Approximate values from a learned model for known or invented materials (not simulated directly).

Formula  Space group  Functional  Remark  Result
NaBa6SrBi3Te3  R3  ML-r2SCAN+rVV10  -  bulk modulus 28.6 GPa
SrBaFeHfO6  Cm, no. 8  ML-r2SCAN+U  -  energy of formation -2.95 eV per atom
a-Ge-Se-Si (37 at.% Se and 14 at.% Si, balance Ge)  -  ML-r2SCAN with HSE06's shift  a learned potential made the glass; this method failed a lab check  estimated Tauc gap 0.79 eV
Se2S3  C2, no. 5  ML-r2SCAN+D4  -  bulk modulus 11.8 GPa